Properties predicted by machine learning for real and hypothetical materials (not calculations)

an AlInAs2(100) [P-4m2] [zincblende (110)]/MgCl2(0001) [P-3m1] stack was studied in ML-r2SCAN+rVV10, where its dipole potential step across the interface equals 0.18 eV. Within ML-r2SCAN+rVV10, a CaHCl(001) [P4/nmm]/Sr3BiN(110) [Pm-3m] stack is found to have a dipole potential step across the interface of 0.61 eV.